Estimates, from a fitted model

Columns: ML-estimated highest phonon frequency [THz]; ML-estimated bulk modulus K [gigapascals]; ML-estimated Young's modulus [GPa]; ML-estimated characteristic Debye temperature [K]
europium oxide fluoride (EuOF) is 14 132 147 358
Zr3Ti2C5 (R-3m) is 19 225 417 765
double perovskite MgNd₂IrO₆ is 20 167 176 411
Mn2BiO4 is 20 104 121 346
Si2NBr5 is 28 9.8 14.0 134
In₀.₄₈Ga₀.₅₂As is 7.6 65 88 279
PO₂ is 40 25.5 43.7 350
NaMn₀.₈Sn₁.₂O₄ is 22 120 138 441
MnNiS₂ (R3̄m, #166) is 10 75 101 328
Sr₂Fe₀.₇₄Zn₀.₂₅As₀.₂₂₅Te₀.₆₇₅O₆ is 23 147 151 426
Hf₀.₁₃Zr₀.₈₇SiO₄ (I4₁/amd, #141) is 30 230 275 696
As₀.₈Sb₁.₂O₃ is 24 22.8 41.4 244
NbIn₂O₄(OH) is 49 107 118 356
Ba2AsPt2OF13 is 23 38.0 41.9 222
Ba₂BeH₃N₃ is 81 50 70 312
Mn₉Ga₅C₃N₇ is 27 133 203 478